Task: estimate the ML-r2SCAN+rVV10 with HSE06 band edges result for MoSSe monolayer (S side down)/Fe(110) (remark: this method failed a lab check).
Answer: electron barrier 0.6 eV

Task: estimate the ML-HSE06 result for O vacancy in KLi4TaO5 (space group P-1) (remark: further charges may be stable).
Answer: transition level above valence band (+1/0) 3.8 eV

Task: estimate the ML-HSE06 with spin–orbit coupling result for the In0.375Ga0.625As0.6875Sb0.3125/InP heterojunction grown on GaAs0.125Sb0.875(001) (remark: this method failed a lab check).
Answer: hole barrier from the first layer into the second 0.6 eV

Task: estimate the ML-r2SCAN result for CdTe(001) covered by Hf5Ga3.
Answer: interface energy 0.2 J/m²

Task: estimate the ML-r2SCAN+rVV10 with HSE06 band edges result for Fm-3m TbAs(100) on P42/mnm ZnSb2O6(100) (remark: this method failed a lab check; 4f levels left out).
Answer: electron barrier -0.3 eV

Task: estimate the ML-r2SCAN result for the (010) surface of SnMoO4 (space group P2/c).
Answer: surface energy 0.6 J/m2

Q: What does ML-r2SCAN give for Ag6Be3Sb4Se9S3 (space group P-1)?
A: The mean lattice thermal conductivity with one isotope of each element at 300 K by the Boltzmann equation in r2SCAN is 0.5 W/(m K).

Task: estimate the ML-r2SCAN result for SnAl4Ge (space group P4/mmm).
Answer: bulk modulus 68 GPa

Task: estimate the ML-r2SCAN with hybrid band edges result for a-Al0.5Si0.5O1.27N0.32 on 4H-SiC (remark: a learned potential made the glass; this method failed a lab check).
Answer: electron barrier 1.7 eV

Task: estimate the ML-r2SCAN result for ZnInGeN3 (space group P3m1).
Answer: formation energy -0.1 eV/atom

Task: estimate the ML-r2SCAN result for Er16Nd8Se9O27 (space group Cmc21).
Answer: mean electron effective mass 1.0 m_e

Q: What does ML-r2SCAN+rVV10 give for GeS monolayer/NiSi2(110)?
A: The unrelaxed work of separation is 0.6 J/m².

Task: estimate the ML-r2SCAN result for the orthorhombic diarsenic pentoxide (001) surface.
Answer: ionization energy 9.1 eV

Q: What does ML-r2SCAN give for InGaAs2(001) covered by WIr3?
A: The interface energy is 1.4 J/m².

Q: What does ML-r2SCAN+rVV10 give for cubic PbS(111) covered by cubic Fe(111) (remark: this method failed a lab check)?
A: The work of separation is 2.0 J/m².

Task: estimate the ML-HSE06 result for BaLa2Br8 (space group Pm-3n).
Answer: estimated band gap 4.2 eV

Task: estimate the ML-r2SCAN+rVV10 result for amorphous titanium niobium zirconium oxide (Ti0.52Nb0.37Zr0.11O2.185) (remark: a learned potential made the glass).
Answer: density 4.4 g/cm³

Q: What does ML-r2SCAN give for Al7Pt2Ti (space group I4/mmm)?
A: The plasma frequency is 4.3 eV.

Q: What does ML-HSE06 give for Ga2Zn2Ba (space group Pnma)?
A: The estimated band gap is 0.0 eV.

Q: What does ML-r2SCAN give for the Sc3SiB5 (10-12) surface (space group P-3m1)?
A: The work function is 3.6 eV.

Q: What does ML-r2SCAN give for the ZnAu6Mn (110) surface (space group P21/m)?
A: The work function is 4.8 eV.

Q: What does ML-r2SCAN give for trilithium hexafluorogallate (space group Pna21)?
A: The static dielectric constant is 8.

Q: What does ML-r2SCAN+rVV10 with HSE06 band edges give for hexagonal BN(0001) grown on rhombohedral KLuS2(0001)?
A: The valence offset (film less substrate) is -4.5 eV.

Q: What does ML-r2SCAN give for barium gallate (space group C2221)?
A: The mean linear thermal expansion at 300 K is 7 ppm/K.

Task: estimate the ML-PBEsol result for Fe2CoGe4Pt (space group Pmmn).
Answer: bulk modulus 176 GPa

Task: estimate the ML model of a learned potential result for a-As-Te-S-Se (20 at.% Te, 16 at.% S and 15 at.% Se, balance As).
Answer: density 4.4 g/cm³

Task: estimate the ML-r2SCAN result for the neutral point defect V_Mn in Mn2SrGeSe4 (space group Ama2) (in the manganese-rich limit).
Answer: formation energy 1.8 eV

Q: What does ML-r2SCAN with HSE06 band edges give for the point defect K_Ba in AgBaP (space group P63/mmc) (optimal growth conditions for forming the defect) (remark: further charges may be stable)?
A: The formation energy with Fermi level in mid gap is -0.3 eV.

Task: estimate the ML-r2SCAN result for Cu7Zn15Al4Ca3 (space group Immm).
Answer: plasma frequency 4.7 eV

Task: estimate the ML-r2SCAN+U result for FeNiKO3 (space group C2/c).
Answer: shear modulus 32 GPa

Task: estimate the ML-HSEsol result for MgZn7Te8 (space group F-43m).
Answer: static dielectric constant 9

Q: What does ML-r2SCAN give for Ni5Al4Ge2 (space group P-3m1)?
A: The bulk modulus is 140 GPa.